Machine-learning estimates, not calculations

R-3m RbNdSe2(10-14) with a P212121 BeO2H2(001) overlayer by estimated r²SCAN+rVV10 → ideal work of separation (W_sep) 0.66 J m-2
Fm-3m Ag(110) with a Fm-3m Pd(111) overlayer by estimated r²SCAN+rVV10 → ideal work of separation (W_sep) 2.76 J m-2
P-3m1 Sb2Te(0001) on I41/amd GdVO4(100) by estimated r²SCAN+rVV10 (remark: this method failed a lab check: work of separation) → ideal work of separation (W_sep) 0.3 J m-2
I-42d AgInSe2(110) on Fm-3m Xe(100) by estimated r²SCAN+rVV10 → ideal work of separation (W_sep) 0.17 J m-2
P4/mmm NbIr(101) with a P63/mmc CuS(0001) overlayer by estimated r²SCAN+rVV10 → ideal work of separation (W_sep) 3.12 J m-2
Pm-3n V3Sn(111) with a P-3m1 PtTe2(0001) overlayer by estimated r²SCAN+rVV10 → ideal work of separation (W_sep) 2.43 J m-2
P-4m2 CdZnTe2(001) [zincblende (100)] with a Fm-3m InTe(110) overlayer by estimated r²SCAN+rVV10 (remark: this method failed a lab check: work of separation) → ideal work of separation (W_sep) 0.48 J m-2
C2/m Nb6C5(021) with a P6222 TaGe2(10-11) overlayer by estimated r²SCAN+rVV10 → ideal work of separation (W_sep) 2.99 J m-2
Fd-3m Lu2Sn2O7(110) on F-43m NbFeSb(110) by estimated r²SCAN+rVV10 → ideal work of separation (W_sep) 1.55 J m-2
P3121 BiPO4(0001) with a Pnma ZrGe(001) overlayer by estimated r²SCAN+rVV10 (remark: this method failed a lab check: work of separation) → ideal work of separation (W_sep) 1.59 J m-2
P-3m1 Ag2F(10-10) with a R-3m PdCoO2(01-15) overlayer by estimated r²SCAN+rVV10 → ideal work of separation (W_sep) 1.65 J m-2
R-3 ZnTiO3(0001) with a Pnnm Pd2B(101) overlayer by estimated r²SCAN+rVV10 (remark: this method failed a lab check: work of separation) → ideal work of separation (W_sep) 1.03 J m-2
Im-3m Nb(111) on Fm-3m Ir(111) by estimated r²SCAN+rVV10 → ideal work of separation (W_sep) 5.02 J m-2
P63/mmc Hf2S(10-12) on Pnma Ni2Si(100) by estimated r²SCAN+rVV10 → ideal work of separation (W_sep) 4.14 J m-2
P4/mbm Hf3Ge2(110) with an I4/mcm Nb5Si3(110) overlayer by estimated r²SCAN+rVV10 → ideal work of separation (W_sep) 3.9 J m-2
R-3c Ti2O3(0001) on Fm-3m Mg2Ge(110) by estimated r²SCAN+rVV10 (remark: this method failed a lab check: work of separation) → ideal work of separation (W_sep) 1.61 J m-2